A fitted model's guesses (not first-principles results)

| Compound | Functional | Remark | Formation energy [eV/atom] |
|---|---|---|---|
| amorphous W54Si33Zr13 | ML-r²SCAN | a learned potential made the glass | -0.05 |